# ML estimates for real and hypothetical materials (not first-principles results)

Calculations on Ag2SiO3 (silver metasilicate) (P1) with ML-r2SCAN meta-GGA yield a formation energy of -1.56 eV/atom. Calculations on CrMn5Au6 (Immm) with ML-r2SCAN meta-GGA yield a plasma frequency of 4.45 eV. With ML-r2SCAN with HSE06 band edges, we obtain for a gallium dopant on an aluminum site in CaAlTaO5 (C2/c) (remark: further charges may be stable) a transition level above valence band (+1/0) of 1.00 eV. With ML-r2SCAN meta-GGA, we obtain for a-Al2O3-TeO2-MgO (molar ratio 55:23.3:21.7) (remark: a learned potential made the glass) a static dielectric constant of 10.0. Calculations on the (100) surface of SrO (Fm-3m) with ML-r2SCAN meta-GGA yield an ionization energy of 3.77 eV. With ML-r2SCAN meta-GGA, we obtain for Mg15Zn15O28 (P-3m1) a bulk modulus of 160 GPa. Calculations on a (103)-oriented surface of K16Hg7PdF32 (P4/mmm) with ML-r2SCAN meta-GGA yield a surface energy of 0.29 J/m2. Calculations on a Zr3Cu4Si2 contact on AlN(0001) with ML-r2SCAN with HSE06 band edges (remark: this method failed a lab check) yield an electron barrier of 2.39 eV.